# ML estimates (not calculations)

| crystal | functional | remark | Young modulus [GPa] |
|---|---|---|---|
| melt-quenched amorphous Bi6Sb39Te55 | ML-r2SCAN+rVV10 | a learned potential made the glass | 21.0 |
| melt-quenched amorphous Hf0.93Zr0.07OxNy (N/(N+O) = 0.43) | ML-r2SCAN+rVV10 | a learned potential made the glass | 165 |